Output of a DFT surrogate for known or invented materials (not calculations)

Formula & Space group & Case & Method & Remark & Result \\
\hline
BaNiO3(11-20) [P63/mmc]/HfZrO4(001) [P-1] [baddeleyite (001)] & - & - & ML-r2SCAN+rVV10 with HSE06 band edges & - & valence offset (film less substrate) -0.4 eV \\
In0.0625Al0.9375N/In0.125Al0.3125Ga0.5625N on GaN(0001) & - & - & ML-HSE06 + SOC & this method failed a lab check & electron barrier from the first layer into the second -1.0 eV \\
monoclinic LaGdPa$_{2}$O$_{8}$ & Pc & - & ML-DD-RSH-CAM with spin-orbit coupling & - & estimated band gap 5.5 eV \\
Ni$_{2}$Si(001)/ZnO$_{2}$H$_{2}$(001), fit 2 & - & - & ML-r2SCAN+rVV10 with HSE06 band edges & this method failed a lab check & electron barrier 1.4 eV \\
monoclinic Y$_{5}$Mo$_{2}$Sn$_{12}$ & C2 & Y vacancy hopping, ion charge: 3, path: the easiest & ML-HSE06 on a learned potential's paths & - & migration barrier 1.9 eV \\
amorphous Y46W39Mg15 oxide & - & - & ML-r2SCAN with HSE06's shift & a learned potential made the glass; this method failed a lab check & estimated Tauc gap 4.4 eV \\
LaFe2Si2 & I4/mmm & neutral La vacancy, La-rich & ML-r2SCAN meta-GGA & - & defect formation energy 4.6 eV \\
rhombohedral CaAu$_{2}$ZnSn & R3m & - & ML-r2SCAN meta-GGA & - & plasma frequency 5.6 eV \\